{"formula": "K2SrP4O12", "sg": "I-4", "case": "Li on Sr's site", "xc": "ML-r2SCAN with HSE06 band edges", "remark": "further charges may be stable", "E(-/0) - E_VBM [eV]": 2.09}
{"formula": "barium fluoride", "sg": "Pnma, orthorhombic", "case": "S(F)", "xc": "ML-HSE06", "remark": "further charges may be stable", "E(-/0) - E_VBM [eV]": 4.39}
{"formula": "ScAl7N8", "sg": "Cm", "case": "interstitial N", "xc": "ML-HSE06", "remark": "further charges may be stable", "E(-/0) - E_VBM [eV]": 2.78}
{"formula": "ferroelectric orthorhombic zirconia", "case": "Al(Zr)", "xc": "ML-r2SCAN with HSE06 band edges", "remark": "further charges may be stable", "E(-/0) - E_VBM [eV]": 1.09}